| formula | space group | theory | DOS at the Fermi level [per eV per atom] |
|---|---|---|---|
| TlCdAuNbZr4B8 | No. 156 | ML-GGA-PBEsol | 0.274 |